Machine-learning estimates, not calculations

| crystal | method | remark | result |
|---|---|---|---|
| CoAl (110) deposited on ZrO2 (100) (polar orthorhombic hafnia structure) | estimated r²SCAN+rVV10 | this method failed a lab check: a work of adhesion's change between two substrates | interface separation energy 1.51 J/m^2 |
| TiSi (001)/FePt (101) junction | estimated r²SCAN+rVV10 | - | work of separation per unit area 3.24 J/m^2 |